Rough figures, taken from calculations and perturbed at random.

Note that the approximate r2SCAN migration barrier for 3D diffusion for diffusion of interstitial Co in tetragonal SrTiO3 (3+ charge state, unpaired electrons: 2) (remark: If the spin changes on the way, to 4 unpaired electrons, the barrier in HSE06 could be as low as 1.76 eV) is 1.97 eV.
With exchange and correlation described by approximate r2SCAN+rVV10 with HSE06 band edges, the conduction-band offset (film minus the substrate) for CuAlTe2(110) with a Mg2PN3(100) overlayer is about 2.16 eV.
The approximate r2SCAN+rVV10 with HSE06 band edges data give the valence-band offset (bottom layer minus the top layer) for PtS2 on InSe (remark: this method failed a lab check: barrier for holes) as about 0.73 eV.
With approximate PBE0, the binding energy Eb ((Be_Al-S_N)⁰ formed from Be_Al⁻¹ + S_N⁺¹, energy released on pairing) for a Be–S defect pair (Be_Al–S_N) in AlN is about 1.1 eV.
Within approximate r2SCAN (VASP, relaxed), the ΔSBH for electrons for the As dopant occupying Si site 11 in the amorphous Ti0.50Si0.50 contact film on Si (wide sample 5, neighboring atoms: 4 Ti and 3 Si) comes to about 0.02 eV.
Entry for R3m GeTe(11-20) on Fm-3m RbH(110): approximate r2SCAN+rVV10 with HSE06 band edges valence-band offset (film minus the substrate) = 3.21 eV.
